Machine-learning estimates, not calculations

{"formula": "rhombohedral KTbS₂ (101̄4)/tetragonal BaHfN₂ (001) interface", "xc": "ML-r2SCAN+rVV10", "interfacial work of separation [J m⁻²]": 1.06}
{"formula": "tetragonal Si₃Ge (110) [diamond structure (100)]/tetragonal BaTiO₃ (100) interface", "xc": "ML-r2SCAN+rVV10", "interfacial work of separation [J m⁻²]": 1.92}
{"formula": "Heusler Co₂MnSn (100)/cubic TiC (100) interface", "xc": "ML-r2SCAN+rVV10", "interfacial work of separation [J m⁻²]": 4.57}
{"formula": "cubic YMg (110)/tetragonal Rb₂HgO₂ (001) interface", "xc": "ML-r2SCAN+rVV10", "remark": "this method failed a lab check: work of separation", "interfacial work of separation [J m⁻²]": 0.34}
{"formula": "tetragonal MgH₂ (110)/rhombohedral Ag₃AsSe₃ (112̄0) interface", "xc": "ML-r2SCAN+rVV10", "interfacial work of separation [J m⁻²]": 0.62}
{"formula": "cubic Co₂MnGa (100)/tetragonal Hf₃Si₂ (111) interface", "xc": "ML-r2SCAN+rVV10", "interfacial work of separation [J m⁻²]": 4.27}